Surrogate-model predictions

Re(0001) on B-ended ScB2(0001) (aluminium diboride structure) by ML-r2SCAN+rVV10 (remark: this method has passed no lab check, and failed one on pairs that react) => work of separation 6.16 J/m²
AlN (10$\bar{1}$0) [P6$_{3}$mc]/BaSiF$_{6}$ (10$\bar{1}$0) [R$\bar{3}$m] junction by ML-r2SCAN+rVV10 => work of separation 0.91 J/m²
HfRu (110) [Pm$\bar{3}$m]/Ta$_{2}$GaC (0001) [P6$_{3}$/mmc] junction by ML-r2SCAN+rVV10 => work of separation 4.79 J/m²
Ba$_{3}$P$_{4}$ (010) [Fdd2]/ZnCl$_{2}$ (100) [Pna2$_{1}$] junction by ML-r2SCAN+rVV10 => work of separation 1.22 J/m²
P21/c Ba3As14(011) on P3121 BaZnO2(10-10) by ML-r2SCAN+rVV10 => work of separation 0.63 J/m²
TaO$_{2}$ (100) [P4$_{2}$/mnm]/Rh$_{2}$P (110) [Fm$\bar{3}$m] junction by ML-r2SCAN+rVV10 => work of separation 0.99 J/m²
P4/nmm AgLaOS(001) on P63mc PbI2(0001) [4H polytype] by ML-r2SCAN+rVV10 => work of separation 0.48 J/m²
Ti$_{3}$AlN (100) [Pm$\bar{3}$m]/Ac (111) [Fm$\bar{3}$m] junction by ML-r2SCAN+rVV10 => work of separation 1.99 J/m²